Surrogate-model predictions

1. α-quartz SiO2, Te_O-Zr_Si pair: ML-HSE06 complex binding energy for total charge 0 0.49 eV
2. wurtzite AlN, Ca in place of one Al atom paired with an extra, interstitial O atom: ML-predicted HSE06 binding energy for all-neutral constituents 0.99 eV